lithium beryllium indium telluride LiBe₂InTe₄ (Pmn2₁), (100) slab by ML-DFT (r2SCAN) => ionization potential 5.57 eV
Pt₁₇SnTi₇Mg₇Y₄ (I4/mmm) by ML-DFT (r2SCAN) => plasma frequency 2.82 eV